Neural-network predictions for real and hypothetical materials (not calculations)

non-crystalline yttrium strontium silicon oxide (Y$_{0.52}$Sr$_{0.35}$Si$_{0.13}$O$_{1.39}$) by ML-r²SCAN (remark: a learned potential made the glass) -> low-frequency dielectric constant 14.8
amorphous Ta91La9 oxide by ML-r²SCAN (remark: a learned potential made the glass) -> low-frequency dielectric constant 19.4
non-crystalline ZTO (Zn:Sn = 85:15) by ML-r²SCAN (remark: a learned potential made the glass) -> low-frequency dielectric constant 13.3
amorphous Al70Y30 oxide by ML-r²SCAN (remark: a learned potential made the glass) -> low-frequency dielectric constant 11.5
amorphous Se73Ta27 oxide by ML-r²SCAN (remark: a learned potential made the glass) -> low-frequency dielectric constant 13.7
non-crystalline tin aluminum indium oxide (Sn$_{0.47}$Al$_{0.35}$In$_{0.18}$O$_{1.735}$) by ML-r²SCAN (remark: a learned potential made the glass) -> low-frequency dielectric constant 13.1
amorphous Mg84Ta16 oxide by ML-r²SCAN (remark: a learned potential made the glass) -> low-frequency dielectric constant 12.6
non-crystalline SiN$_{0.064}$ (2.344 g/cm3) by ML-r²SCAN (remark: a learned potential made the glass) -> low-frequency dielectric constant 16.8
non-crystalline Si$_{0.538}$N$_{0.462}$:H (9 at.% H, 2.864 g/cm3) by ML-r²SCAN (remark: a learned potential made the glass) -> low-frequency dielectric constant 10.7
non-crystalline Y-Hf-O (cation ratio Y:Hf = 94:6) by ML-r²SCAN (remark: a learned potential made the glass) -> low-frequency dielectric constant 18.5
non-crystalline HfNbON (29.2 at.% Hf, 6 at.% Nb, 48 at.% O and 16.9 at.% N) by ML-r²SCAN (remark: a learned potential made the glass) -> low-frequency dielectric constant 23.7
amorphous Al92Co8 oxide by ML-r²SCAN (remark: a learned potential made the glass) -> low-frequency dielectric constant 8.9
non-crystalline Si-N-H-O (38 at.% N, 8 at.% H and 6 at.% O, balance Si, 1.671 g/cm3) by ML-r²SCAN (remark: a learned potential made the glass) -> low-frequency dielectric constant 6.34
non-crystalline Te-Sn-Si-As (34 at.% Sn, 21 at.% Si and 6 at.% As, balance Te) by ML-r²SCAN (remark: a learned potential made the glass) -> low-frequency dielectric constant 28.8
amorphous Ge37Mo27Se36 by ML-r²SCAN (remark: a learned potential made the glass) -> low-frequency dielectric constant 18.3
non-crystalline silicon gallium tin indium oxide (Si$_{0.35}$Ga$_{0.33}$Sn$_{0.22}$In$_{0.1}$O$_{1.785}$) by ML-r²SCAN (remark: a learned potential made the glass) -> low-frequency dielectric constant 9.1
non-crystalline tungsten boron lead oxide (W$_{0.51}$B$_{0.36}$Pb$_{0.13}$O$_{2.2}$) by ML-r²SCAN (remark: a learned potential made the glass) -> low-frequency dielectric constant 9.3
non-crystalline zinc yttrium tin germanium oxide (Zn$_{0.36}$Y$_{0.28}$Sn$_{0.23}$Ge$_{0.13}$O$_{1.5}$) by ML-r²SCAN (remark: a learned potential made the glass) -> low-frequency dielectric constant 15.0
non-crystalline N-O-H (36 at.% O and 12 at.% H, balance N, 2.418 g/cm3) by ML-r²SCAN (remark: a learned potential made the glass) -> low-frequency dielectric constant 7.7
non-crystalline Te-Ge-Sb (31 at.% Ge and 13 at.% Sb, balance Te) by ML-r²SCAN (remark: a learned potential made the glass) -> low-frequency dielectric constant 38.2
non-crystalline Ti-H (43 at.% H, balance Ti, 2.384 g/cm3) by ML-r²SCAN (remark: a learned potential made the glass) -> low-frequency dielectric constant 15.9
non-crystalline tantalum hafnium niobium oxide (Ta$_{0.71}$Hf$_{0.18}$Nb$_{0.11}$O$_{2.41}$) by ML-r²SCAN (remark: a learned potential made the glass) -> low-frequency dielectric constant 18.8
non-crystalline zinc silicon oxide (Zn$_{0.55}$Si$_{0.45}$O$_{1.45}$) by ML-r²SCAN (remark: a learned potential made the glass) -> low-frequency dielectric constant 7.9
non-crystalline tin zinc indium silicon oxide (Sn$_{0.4}$Zn$_{0.36}$In$_{0.19}$Si$_{0.05}$O$_{1.545}$) by ML-r²SCAN (remark: a learned potential made the glass) -> low-frequency dielectric constant 14.4
non-crystalline Si-Se-Ge (37 at.% Se and 11 at.% Ge, balance Si) by ML-r²SCAN (remark: a learned potential made the glass) -> low-frequency dielectric constant 10.4
non-crystalline SiAlBLaON (25.5 at.% Si, 6.8 at.% Al, 3.8 at.% B, 1.9 at.% La, 46.5 at.% O and 15.5 at.% N) by ML-r²SCAN (remark: a learned potential made the glass) -> low-frequency dielectric constant 6.54
non-crystalline silicon gallium oxide (Si$_{0.58}$Ga$_{0.42}$O$_{1.79}$) by ML-r²SCAN (remark: a learned potential made the glass) -> low-frequency dielectric constant 5.93
non-crystalline aluminum titanium oxide (Al$_{0.64}$Ti$_{0.36}$O$_{1.68}$) by ML-r²SCAN (remark: a learned potential made the glass) -> low-frequency dielectric constant 14.5
non-crystalline Se-Sn-S (29 at.% Sn and 13 at.% S, balance Se) by ML-r²SCAN (remark: a learned potential made the glass) -> low-frequency dielectric constant 14.0
non-crystalline Ti-W-Zr-O (cation ratio Ti:W:Zr = 81:13:6) by ML-r²SCAN (remark: a learned potential made the glass) -> low-frequency dielectric constant 27.4
non-crystalline tantalum calcium hafnium oxide (Ta$_{0.59}$Ca$_{0.29}$Hf$_{0.12}$O$_{2.005}$) by ML-r²SCAN (remark: a learned potential made the glass) -> low-frequency dielectric constant 16.8
non-crystalline SiZrON (26.4 at.% Si, 12.4 at.% Zr, 28.1 at.% O and 33 at.% N) by ML-r²SCAN (remark: a learned potential made the glass) -> low-frequency dielectric constant 12.2